LaCa$_7$N$_3$ [P3m1] / ML-DFT (PBEsol) / shear modulus 11.8 GPa